Right, the ML-estimated lattice parameter of Al0.06Pt0.94 (Fm-3m) is 6.015 Å. Right, the ML-estimated bandgap of BaNdCuO3 is 3.16 electron volts. Right, the ML-estimated phonon thermal conductivity of Cd$_{16}$Na$_{6}$Si$_{7}$ is 0.427 W/(m K). Right, the ML-estimated bandgap of Ce$_{0.96}$V$_{0.04}$O$_{2}$ (No. 225) is 3.38 electron volts. Right, the ML-estimated highest phonon frequency of Mn$_{0.17}$Fe$_{0.83}$CO$_{3}$ (No. 167) is 176 meV. Right, the ML-estimated melting temperature T_m of Sn$_{0.997}$Se$_{0.9}$S$_{0.1}$ (No. 62) is 1303 kelvins. Right, the ML-estimated bandgap of PdSeS$_{0.94}$O$_{0.06}$ is 0.96 electron volts. Right, the ML-estimated Poisson's ratio σ of C$_{2}$GdRh is 0.28. Right, the ML-estimated zero-frequency dielectric constant of Li$_{2}$Mo$_{3}$O$_{12}$Zr is 10.3. Right, the ML-estimated formation enthalpy of BiCl is -0.65 eV/atom. Right, the ML-estimated Debye temperature Θ_D of Ir$_{2}$S$_{15}$V$_{15}$ is 431 kelvins. Right, the ML-estimated lattice parameter c of CsMo$_{6}$Se$_{7}$ (No. 148) is 6.90 Å.